## I4/m Ba2CaWO6(110) on F-43m AlAs(111)A, fit 3
ML-r2SCAN+rVV10 results
remark: this method failed a lab check
work of interfacial separation: 1.6 J m-2

## HfO2(001) [P42/nmc]/La4O4Se3(110) [Amm2]
ML-r2SCAN+rVV10 results
remark: this method failed a lab check
work of interfacial separation: 1.3 J m-2

## NdMg2(111) [Fd-3m]/SnSe2(0001) [P-3m1]
ML-r2SCAN+rVV10 results
remark: this method failed a lab check
work of interfacial separation: 3.3 J m-2

## InGaAs2(100) [P-4m2] [zincblende (110)]/Ba2ZnN2(001) [I4/mmm]
ML-r2SCAN+rVV10 results
remark: this method failed a lab check
work of interfacial separation: 0.6 J m-2

## Cmcm SrSn(001) on Cmc21 Si2N2O(010)
ML-r2SCAN+rVV10 results
remark: this method failed a lab check
work of interfacial separation: 1.8 J m-2

## InGaO3(0001) [P63/mmc]/NbGe2(0001) [P6222]
ML-r2SCAN+rVV10 results
remark: this method failed a lab check
work of interfacial separation: 1.8 J m-2

## CuGaTe2(110) [I-42d]/ZrO2(110) [Fm-3m]
ML-r2SCAN+rVV10 results
remark: this method failed a lab check
work of interfacial separation: 0.8 J m-2

## Ti(0001) [P63/mmc]/NbB(010) [Cmcm], fit 4
ML-r2SCAN+rVV10 results
remark: this method failed a lab check
work of interfacial separation: 4.9 J m-2

## PtCoO2(01-12) [R-3m]/SbI3(0001) [R-3]
ML-r2SCAN+rVV10 results
remark: this method failed a lab check
work of interfacial separation: 0.5 J m-2

## AuSn4(001) [Ccce]/AlGaN2(010) [Pmc21] [wurtzite (10-10)]
ML-r2SCAN+rVV10 results
remark: this method failed a lab check
work of interfacial separation: 1.4 J m-2

## TaSb2(20-1) [C2/m]/Ca4P2O(001) [I4/mmm]
ML-r2SCAN+rVV10 results
remark: this method failed a lab check
work of interfacial separation: 0.8 J m-2

## In(001) [I4/mmm]/BaMoO3(100) [Pm-3m]
ML-r2SCAN+rVV10 results
remark: this method failed a lab check
work of interfacial separation: 1.1 J m-2

## Ti(0001) [P63/mmc]/AlInAs2(112) [P-4m2] [zincblende (110)]
ML-r2SCAN+rVV10 results
remark: this method failed a lab check
work of interfacial separation: 2.7 J m-2

## SiO2(100) [P41212]/Ti3AlN(100) [Pm-3m]
ML-r2SCAN+rVV10 results
remark: this method failed a lab check
work of interfacial separation: 3.1 J m-2

## AgCoO2(0001) [P63/mmc]/ZnTe(100) [F-43m]
ML-r2SCAN+rVV10 results
remark: this method failed a lab check
work of interfacial separation: 1.6 J m-2

## P63/mmc MoSe2(0001) on Pnma Be2GeAs4(100)
ML-r2SCAN+rVV10 results
remark: this method failed a lab check
work of interfacial separation: 0.3 J m-2

## HfZrO4(001) [P-1] [baddeleyite (001)]/Hf2S(0001) [P63/mmc], fit 4
ML-r2SCAN+rVV10 results
remark: this method failed a lab check
work of interfacial separation: 3.2 J m-2

## Fm-3m Ag(100) on I4/mcm Ba3TiS5(001)
ML-r2SCAN+rVV10 results
remark: this method failed a lab check
work of interfacial separation: 0.8 J m-2

## P21/c ZnAs2(010) on R3m MoS2(0001)
ML-r2SCAN+rVV10 results
remark: this method failed a lab check
work of interfacial separation: 0.2 J m-2

## Pd5B2(100) [C2/c]/Al(111) [Fm-3m]
ML-r2SCAN+rVV10 results
remark: this method failed a lab check
work of interfacial separation: 3.4 J m-2

## Fm-3m YSb(100) on Pm-3m LaAlO3(100)
ML-r2SCAN+rVV10 results
remark: this method failed a lab check
work of interfacial separation: 1.2 J m-2

## Pd2Si(11-21) [P-62m]/MgO(100) [Fm-3m]
ML-r2SCAN+rVV10 results
remark: this method failed a lab check
work of interfacial separation: 0.8 J m-2

## C2/m TaAs2(20-1) on P63/mmc MgMoN2(0001)
ML-r2SCAN+rVV10 results
remark: this method failed a lab check
work of interfacial separation: 1.6 J m-2

## MgS(100) [Fm-3m]/CdZnTe2(100) [P-4m2] [zincblende (110)]
ML-r2SCAN+rVV10 results
remark: this method failed a lab check
work of interfacial separation: 0.2 J m-2

## AlSb(100) [F-43m]/GeTe(100) [Fm-3m]
ML-r2SCAN+rVV10 results
remark: this method failed a lab check
work of interfacial separation: 0.9 J m-2

## ScTe(10-13) [P63/mmc]/BAs(111)B [F-43m]
ML-r2SCAN+rVV10 results
remark: this method failed a lab check
work of interfacial separation: 1.9 J m-2

## CuAlO2(10-10) [P63/mmc]/Sr3SiO(010) [Pnma]
ML-r2SCAN+rVV10 results
remark: this method failed a lab check
work of interfacial separation: 1.1 J m-2

## TiRe(110) [Pm-3m]/BaSiO3(001) [P212121]
ML-r2SCAN+rVV10 results
remark: this method failed a lab check
work of interfacial separation: 1.0 J m-2

## BaTiO3(010) [Amm2]/C(110) [Fd-3m]
ML-r2SCAN+rVV10 results
remark: this method failed a lab check
work of interfacial separation: 1.7 J m-2

## P21/m HfSe3(001) on I-42d CaGeN2(100)
ML-r2SCAN+rVV10 results
remark: this method failed a lab check
work of interfacial separation: 0.5 J m-2

## FeP2(010) [Pnnm]/RuAl2(111) [Fddd]
ML-r2SCAN+rVV10 results
remark: this method failed a lab check
work of interfacial separation: 2.4 J m-2

## R-3m LaCuO2(01-12) on P63/mmc Tc(0001)
ML-r2SCAN+rVV10 results
remark: this method failed a lab check
work of interfacial separation: 1.8 J m-2